Estimates, from a fitted model

For each compound: ML-estimated volume per atom V₀ [Å³]; ML-estimated incompressibility [GPa]
Dy2NbGaO7, 12.1 170
TlIr2, 16.7 200
EuVH5CO7, 10.0 55
YAl10Os2, 16.4 120
Dy5Ge2O12, 13.5 120
RbAuI4, 41 12
P-62m LaScP, 24 72
YbCd4La3O10, 14.8 120
Mn5H6S2C7, 10.8 41
KPr0.92La0.08F4, 15.4 61
Rb4SnAs2F14, 17.6 18
K3SClO4, 19.0 26
La2Cu2SeO3F8, 13.9 57
LuIrCu4, 14.3 160
NaRb2BiBr6, 36 16
Ba2Mn1.9Mg0.1Bi2O, 29 43
K2OsBr4O2, 27 13
Na8Ge5C4S16N8, 22 17
SrV4As4O19, 12.6 77
Li4K2Se3, 22 28
Ba1.9La0.1CaP2, 32 38
As4Na2O14Pd3, 13.7 44
Sr0.245Mg0.245Ti0.027Fe0.483O, 12.1 110
C2/m GdFeClO4, 14.8 80